Surrogate-model predictions

- diamond cubic silicon (space group Fd-3m, #227), pair made of vanadium in an interstitial position and Sb on a lattice site: estimated HSE06 binding energy Eb (isolated defects minus complex) for neutral defects 0.34 eV
- alpha-germanium, pair made of Fe in an interstitial position and N on a lattice site: ML-estimated HSE06 binding energy Eb (isolated defects minus complex) for p-type limit, EF = Ev 0.72 eV
- β-Ga2O3 (space group C2/m), Sc on Ga's site next to a vacancy of Ga: surrogate HSE06 binding energy Eb (isolated defects minus complex) for neutral defects 0 eV
- garnet YAG, migration of the Pd interstitial, charge state +3: estimated HSE06 migration barrier 1.05 eV
- 4H-silicon carbide, C-vacancy-assisted migration of C-site Sn, charge state -2: ML-predicted r²SCAN migration barrier 4.63 eV
- ZrO2 (space group P42/nmc), Ti migration by the interstitial mechanism, tetragonal, charge +4: surrogate r²SCAN migration barrier 2.43 eV
- 2H-aluminum nitride, pair made of a missing N atom and As replacing N: surrogate HSE06 binding energy Eb (isolated defects minus complex) for (As_N-v_N)⁻ formed from As_N⁰ + v_N⁻ 1.26 eV
- CaF2 (space group Fm-3m), Sn migration by the interstitial mechanism, fluorite-type, charge +2: ML-r²SCAN migration barrier 1.68 eV
- θ-Al2O3 (space group C2/m), N on O's site next to Zn on Al's site: surrogate HSE06 binding energy Eb (isolated defects minus complex) for neutral defects 1.3 eV
- α-quartz SiO2 (space group P3221), Cd on Si's site next to interstitial N: ML-HSE06 binding energy Eb (isolated defects minus complex) for EF = Ev + Eg/2 1.98 eV
- bixbyite indium oxide, pair made of Li in an interstitial position and a missing In atom: surrogate HSE06 binding energy Eb (isolated defects minus complex) for Fermi level at the host's own trapped hole's level 0.11 eV
- o-hafnium oxide (space group Pca21, #29), pair made of As replacing Hf and Ag replacing Hf: ML-HSE06 binding energy Eb (isolated defects minus complex) for (Ag_Hf-As_Hf)⁴⁻ formed from Ag_Hf³⁻ + As_Hf⁻ 0.02 eV
- zinc-blende InP (space group F-43m), Ga on In's site next to Sn on In's site: ML-predicted HSE06 binding energy Eb (isolated defects minus complex) for EF = Ev + Eg/2 0 eV
- bixbyite yttrium oxide, pair made of Li in an interstitial position and Ga replacing Y: ML-estimated HSE06 (remark: shallow levels aren't counted) transition level ε(+/-) measured from the VBM 4.66 eV
- wurtzite zinc oxide, migration of the H interstitial, charge state -1: ML-predicted r²SCAN migration barrier 1.04 eV
- HfZrO4 (space group Pc), Sb on Hf's site next to interstitial Cu, an ordered alloy: ML-predicted HSE06 (remark: shallow levels aren't counted) transition level ε(0/-) measured from the VBM 5.03 eV